Estimated by a model fitted to DFT

Cmcm ZrSi(010) on Cmcm ZrSi2(001) by estimated r2SCAN+rVV10 → interface separation energy 2.5 J/m²
Na2PtO2(001)/ZnSnSb2(101) junction by estimated r2SCAN+rVV10 → interface separation energy 0.7 J/m²
Cmce Ga(111) on Pnma BaCO3(001) by estimated r2SCAN+rVV10 (remark: this method failed a lab check: work of separation) → interface separation energy 0.5 J/m²
Fd-3m MgRh2O4(100) on Pnnm FeSe2(101) by estimated r2SCAN+rVV10 → interface separation energy 1.8 J/m²
ZrRu(111)/FeP2(101) junction by estimated r2SCAN+rVV10 (remark: this method failed a lab check: work of separation) → interface separation energy 4.2 J/m²
TaSi2(0001)/La2BiO2(101) junction by estimated r2SCAN+rVV10 → interface separation energy 1.7 J/m²
LiOH(001)/hexagonal CdS(11-20) junction by estimated r2SCAN+rVV10 → interface separation energy 0.2 J/m²
Ta2Ni(110)/Ti3Ge(110) junction by estimated r2SCAN+rVV10 → interface separation energy 4.3 J/m²
P63/mmc Zr(0001) on P21/m HfSe3(101) by estimated r2SCAN+rVV10 (remark: this method failed a lab check: work of separation) → interface separation energy 3.3 J/m²